ML estimates for possibly hypothetical materials:

Na2HgZnH4 (sodium mercury zinc hydride) [I-42m], (101) slab
functional: ML-r2SCAN meta-GGA
ionization potential (IP): 4.91 eV

CrAg2TeO2F6 [P-1], (001) slab
functional: ML-r2SCAN meta-GGA
ionization potential (IP): 5.96 eV

NaSr2AlP3 (sodium strontium aluminum phosphide) [C2/m], (30-1) slab
functional: ML-r2SCAN meta-GGA
ionization potential (IP): 3.19 eV

CuPdF4 (copper palladium fluoride) [C2/m], (201) slab
functional: ML-r2SCAN meta-GGA
ionization potential (IP): 6.85 eV

CdZr2O5 (cadmium zirconium oxide) [Cmcm], (110) slab
functional: ML-r2SCAN meta-GGA
ionization potential (IP): 6.52 eV

K2Nb3F9 (potassium niobium fluoride) [P-1], (001) slab
functional: ML-r2SCAN meta-GGA
ionization potential (IP): 3.99 eV

NaGeY [P6_3mc], (11-20) slab
functional: ML-r2SCAN meta-GGA
ionization potential (IP): 2.85 eV

Ba2SrCr2O8 (barium strontium chromium oxide) [P1], (010) slab
functional: ML-r2SCAN+U
ionization potential (IP): 3.75 eV

GeOS [I2_12_12_1], (100) slab
functional: ML-r2SCAN meta-GGA
ionization potential (IP): 6.79 eV

Cs(CH3)Br [I2_13], (110) slab
functional: ML-r2SCAN meta-GGA
ionization potential (IP): 6.20 eV

Sr3SnSe4 (strontium tin selenide) [Cmmm], (001) slab
functional: ML-r2SCAN meta-GGA
ionization potential (IP): 4.59 eV

W6B2Se6S9 [P31m], (11-20) surface
functional: ML-r2SCAN meta-GGA
ionization potential (IP): 5.02 eV

LiAc4AlO8 (lithium actinium aluminum oxide) [Cmmm], (131) slab
functional: ML-r2SCAN meta-GGA
ionization potential (IP): 5.04 eV

Sn3VBi4 [P-43m], (100) surface
functional: ML-r2SCAN meta-GGA
ionization potential (IP): 4.33 eV

KNaNi3S4 (potassium sodium nickel sulfide) [Amm2], (010) slab
functional: ML-r2SCAN+rVV10
ionization potential (IP): 3.74 eV

SrAl2Te4 (strontium aluminum telluride) [C2/m], (10-1) slab
functional: ML-r2SCAN+rVV10
ionization potential (IP): 5.40 eV

C8H8FNO2 [P2_1/c], (010) slab
functional: ML-r2SCAN meta-GGA
ionization potential (IP): 5.58 eV

NdLuSc2O6 (neodymium lutetium scandium oxide) [Pmn2_1], (110) slab
functional: ML-r2SCAN meta-GGA
remark: 4f levels left out
ionization potential (IP): 5.67 eV

SrPo2O8B2 [R-3m], (10-14) slab
functional: ML-r2SCAN meta-GGA
ionization potential (IP): 5.87 eV

gold monosulfide [Pbcn], (010) slab
functional: ML-r2SCAN+D4
ionization potential (IP): 5.80 eV

Bi4Cu2MnHfSr2S12 [Pca2_1], (010) slab
functional: ML-r2SCAN+rVV10
ionization potential (IP): 5.09 eV

Y2SnS5 (yttrium tin sulfide) [Pbam], (010) slab
functional: ML-r2SCAN+rVV10
ionization potential (IP): 6.10 eV

InSbTe [P2_1/m], (012) slab
functional: ML-r2SCAN+rVV10
ionization potential (IP): 5.01 eV

lanthanum oxysulfide [P-3m1], (10-12) slab
functional: ML-r2SCAN meta-GGA
ionization potential (IP): 4.91 eV